Properties predicted by machine learning for real and hypothetical materials (not simulated directly).

Formula & Symmetry & Case & Theory & Result \\
\hline
silver aluminum ditelluride & #122 & - & ML-r²SCAN and r²SCAN+rVV10 & refractive index n 2.78 \\
Ca1 La2 Se4 & #10 & at a temperature of 300 K & ML-r²SCAN+rVV10 & wavenumber below which vibrational modes carry 50% of the heat current 47.6 cm^-1 \\